Estimated by a model fitted to DFT

Re (0001) on top of B-type pentoxide-structured Ta2O5 (100) / estimated r²SCAN+rVV10 (remark: this method failed a lab check: a work of adhesion's change between two substrates) / interface separation energy 1.3 J/m²
CoGe2 (110) on top of Co2Al9 (101) / estimated r²SCAN+rVV10 / work of separation per unit area 3.3 J/m²
P42/nmc Nb4O5(201) on Pm-3m LaPb3(111) / estimated r²SCAN+rVV10 / work of separation per unit area 1.5 J/m²
Al (110) on top of Cu2S (101) / estimated r²SCAN+rVV10 (remark: this method failed a lab check: work of separation) / work of separation per unit area 1.4 J/m²
Mg (0001) on top of fcc Co (100) / estimated r²SCAN+rVV10 / work of separation per unit area 2.7 J/m²
ThN (100) on top of Au (100) / estimated r²SCAN+rVV10 / work of separation per unit area 2.6 J/m²
Cr3C2 (001) on top of CaS (100) / estimated r²SCAN+rVV10 (remark: this method failed a lab check: work of separation) / work of separation per unit area 1.5 J/m²
Pnma PtSi(011) on C2/c Cu6Sn5(001) / estimated r²SCAN+rVV10 / work of separation per unit area 2.1 J/m²
Pd3S (001) on top of Ag2O3 (110) / estimated r²SCAN+rVV10 (remark: this method failed a lab check: work of separation) / work of separation per unit area 2.7 J/m²
HfSi (210) on top of KPrS2 (0001) / estimated r²SCAN+rVV10 (remark: this method failed a lab check: work of separation) / work of separation per unit area 0.3 J/m²
FeAl6 (111) on top of Cr (110) / estimated r²SCAN+rVV10 / work of separation per unit area 3.8 J/m²
TaIrTe4 (001) on top of Cr5B3 (112) / estimated r²SCAN+rVV10 / work of separation per unit area 2 J/m²
Cmcm NbB(010) on R-3 ZnPdF6(01-12) / estimated r²SCAN+rVV10 (remark: this method failed a lab check: work of separation) / work of separation per unit area 5.9 J/m²
Cu6Sn5 (100) on top of Pd3B (110) / estimated r²SCAN+rVV10 / work of separation per unit area 2.6 J/m²
NiS (11-20) on top of BaSnO3 (100) / estimated r²SCAN+rVV10 (remark: this method failed a lab check: work of separation) / work of separation per unit area 0.9 J/m²
NbB2 (10-11) on top of Ti2AlN (10-10) / estimated r²SCAN+rVV10 / work of separation per unit area 1.9 J/m²
YGa2 (0001) on top of TiSb2 (112) / estimated r²SCAN+rVV10 / work of separation per unit area 2.3 J/m²
Ta2B (101) on top of PdGe (011) / estimated r²SCAN+rVV10 / work of separation per unit area 3.7 J/m²
W2C (010) on top of LaZn5 (0001) / estimated r²SCAN+rVV10 / work of separation per unit area 3.4 J/m²
ScAl3 (110) on top of BaSnO3 (110) / estimated r²SCAN+rVV10 (remark: this method failed a lab check: work of separation) / work of separation per unit area 2.9 J/m²
V(110) on TaB(111) (CrB structure) / estimated r²SCAN+rVV10 (remark: this method has passed no lab check, and failed one on pairs that react) / interface separation energy 5.2 J/m²
AuZn (110) on top of CaCd2As2 (0001) / estimated r²SCAN+rVV10 (remark: this method failed a lab check: work of separation) / work of separation per unit area 1.1 J/m²
FeAl6 (100) on top of Mo2N (001) / estimated r²SCAN+rVV10 / work of separation per unit area 3.1 J/m²
VIr3 (110) on top of AuSn (0001) / estimated r²SCAN+rVV10 / work of separation per unit area 3.5 J/m²